According to ML-r2SCAN+rVV10, Tl(0001) on rutile-structured OsO₂(110) (remark: this method failed a lab check) has a work of separation of 1.53 J/m2. At the ML-DFT (r2SCAN) level, orthorhombic Ag₂SiTe₂Pt (space group Cmc2₁) shows an average lattice thermal conductivity κL at room temperature without isotope scattering (Boltzmann transport equation, r2SCAN) of 0.84 W/m-K. According to ML-r2SCAN+rVV10, amorphous indium calcium gallium silicon oxide (Ca/(In+Ca+Ga+Si) = 0.12, Ga/(In+Ca+Ga+Si) = 0.08, Si/(In+Ca+Ga+Si) = 0.04) (remark: a learned potential made the glass) has an E of 102 GPa. According to ML-r2SCAN with HSE06's shift, a-TaHfLaOx (Ta:Hf:La = 55:30:15) (remark: a learned potential made the glass; this method failed a lab check) has a predicted Tauc optical gap of 4.87 eV. According to ML-r2SCAN+U, NaBaIrWO6 (space group F-43m) has a total (electronic + ionic) dielectric constant of 23.0. At the ML-DFT (r2SCAN) level, orthorhombic calcium scandium indium telluride CaSc₇In₈Te₁₆ (space group C222₁) shows a G-modulus of 23.4 GPa. According to ML-r2SCAN, quasi-harmonic to first order, RhIrPt2 (space group P4mm) has a mean linear thermal expansion coefficient at room temperature from r2SCAN of 8.5 ×10⁻⁶ K⁻¹. At the ML-DFT (r2SCAN) level, TcV on amorphous ZrO2 (remark: a learned potential made the glass) shows a W_sep (unrelaxed) of 3.14 J/m2. According to ML-DFT (r2SCAN), a (210) slab of cubic NaNbSb₂O₆ (space group Pa3̄) (from the bulk band edges) has an E_vac − E_VBM of 6.26 eV. According to ML-HSE06 + spin-orbit coupling, the interface of HgₓMg₁₋ₓSe (x = 0.125) with CdS₁₋ₓSeₓ (x = 0.4375) (substrate: ZnTe(001)) (remark: this method failed a lab check) has an electron barrier from Hg₀.₁₂₅Mg₀.₈₇₅Se into CdS₀.₅₆₂₅Se₀.₄₃₇₅ of -0.69 eV. According to ML-DFT (r2SCAN), a (112) slab of tetragonal aluminum monosulfide (space group I4/mmm) (from the bulk band edges) has an E_vac − E_VBM of 4.92 eV. At the ML-DFT (r2SCAN) level, CaPb(SbO3)2 (space group P21) shows a mh* of 2.63 mₑ. At the ML-DFT (r2SCAN) level, a (103̄) slab of monoclinic lutetium zirconium fluoride LuZrF₇ (space group P2₁/c) shows an E_vac − E_VBM of 9.63 eV. At the ML-r2SCAN on a learned potential's paths level, oxygen vacancy (V_O) diffusion in hexagonal titanium aluminum oxide Ti₂AlO (space group P6₃/mmc) (path: the easiest) shows a migration barrier of 2.63 eV. At the ML-DFT (r2SCAN) level, a (001) slab of monoclinic Cs₂Ca₉Sc₁₃Te₃O₃₆ (space group P2₁/c) shows a γ_surf of 0.26 J/m2. At the ML-DFT (r2SCAN) level, a (023) slab of orthorhombic tantalum indium carbide Ta₃InC (space group Cmcm) shows an electron work function of 4.20 eV.